Machine-learning estimates for materials that may not exist:

ML-r2SCAN meta-GGA gives Eu2InPd2 (C2/c) a volume-normalised absorption cross-section of a small spherical particle in water over 400–700 nm of 24.7 μm²/μm³. ML-r2SCAN+rVV10 gives La4P2SSb2 (C2/m) a volume-normalised absorption cross-section of a small spherical particle in water over 400–700 nm of 9.2 μm²/μm³. ML-r2SCAN meta-GGA gives TiWIr3 (P-1) a volume-normalised absorption cross-section of a small spherical particle in water over 400–700 nm of 7.64 μm²/μm³. ML-r2SCAN meta-GGA gives PtSe10TeV6 (P2/c) a volume-normalised absorption cross-section of a small spherical particle in water over 400–700 nm of 13.4 μm²/μm³. ML-r2SCAN meta-GGA predicts that SSe2Y6 (P21/c) has a volume-normalised absorption cross-section of a small spherical particle in water over 400–700 nm of 26.1 μm²/μm³. ML-r2SCAN meta-GGA gives In2N4TiZr (Fmmm) a volume-normalised absorption cross-section of a small spherical particle in water over 400–700 nm of 10.9 μm²/μm³. ML-r2SCAN meta-GGA predicts that Au4Ge3InLa2 (P-1) has a volume-normalised absorption cross-section of a small spherical particle in water over 400–700 nm of 15.3 μm²/μm³. ML-r2SCAN meta-GGA gives Ge3InPt2Sr2 (Cm) a volume-normalised absorption cross-section of a small spherical particle in water over 400–700 nm of 19.0 μm²/μm³.